About these data: all values are estimated by a machine-learned model of the named method and are neither calculated nor measured. Some random noise has been added.

For the Pd(001)-on-polar orthorhombic hafnia-type HfO2(210) interface carrying 1.4e15 H atoms per square centimetre (remark: this method failed a lab check: a work of adhesion's change between two substrates), ML-r2SCAN+rVV10 gives the impurity-modified work of separation as about 0.9 J/m².
The ML-HSE06 neutral-state binding energy for Re substituting for Si directly beside Ta on the Si sublattice in SiGe (F-43m) is 1.7 eV.
Evaluating the neutral-pair binding energy for monolayer WS2 containing a single Ag adatom and an extra N atom on the monolayer as nearest neighbours with ML-HSE06 gives about 1.68 eV.
If ML-r2SCAN is used for the Ti interstitial at the Yb/Ge(110) interface (remark: an idealized interface), the resulting bulk-to-interface transfer energy (dopant energy at the best interface site minus that in the semiconductor) is -2.7 eV.
As for Bi(0001) on W-ended W2B(001) (CuAl2 structure) with a sheet density of 1.4e15 Zr atoms per cm² between them (remark: this method has passed no lab check, and failed one on pairs that react), the relaxed work of separation with ML-r2SCAN+rVV10 comes out at about 3.0 J/m2.
For RuAl(110) bonded to rhombohedral MoB2-type MoB2(10-14) with F at an areal density of 7.5 nm^-2 in between (remark: not checked against measurements), we find the ML-r2SCAN relaxed film-substrate work of separation to be about 0.83 J/m².
Next is ζ-Fe2N-type W2C(111) coated with Ag(001), with 1.1e15 atoms/cm² of C at the boundary (remark: this method has passed no lab check, and failed one on pairs that react), where ML-r2SCAN+rVV10 puts the relaxed separation work at 1.5 J/m2.
With exchange and correlation described by ML-HSE06, the defect-pair binding energy for an interstitial Mo atom with interstitial Pd as its nearest neighbour in bulk 2H-MoS2 (remark: all defects neutral) is 0.7 eV.
The ML-r2SCAN value of the solute segregation energy (energy with the dopant at its preferred interface site less that with it in the semiconductor) for a single O interstitial located at the Ge(111)/MoAl5 boundary (remark: an idealized interface) is -2.11 eV.
The predicted pair binding strength (energy by which the neutral pair lies below its separate neutral constituents) for a pair of adjacent defects in ZrSiO4 (I41/amd) comprising one Fe atom in an interstitial position and an extra Cr atom between lattice sites, using ML-HSE06, is about 0.31 eV.
Modelling C on the Si sublattice sitting between the CuS2 film and the Si(001) surface (remark: an idealized interface) with ML-r2SCAN, one finds that the dopant segregation energy (best interface site relative to the semiconductor interior, negative if the interface is preferred) is about -0.52 eV.
